# Machine-learning estimates for materials that may not exist (not first-principles results)

[ML-DFT-r2SCAN] SrCu₂Ga₅ intermetallic (Immm), neutral Sr monovacancy (VSr), Sr-rich: formation energy E_f = 2.84 eV
[an ML model of the study of adsorption in HSE06 (starting from r2SCAN's structures)] Ag₃Ti₅Au₄ intermetallic (Pmmm), (001)-oriented surface: HSE06 adsorption energy of OH = 0.36 eV
[ML-DFT-HSE06] amorphous S-Ge-Se-Te (32 at.% Ge, 14 at.% Se and 6 at.% Te, balance S) (remark: a learned potential made the glass): predicted E_g excluding tail states = 2.53 eV
[ML-DFT-r2SCAN] VIr₆PtRh₆ intermetallic (Cm): formation energy per atom = -0.16 eV/atom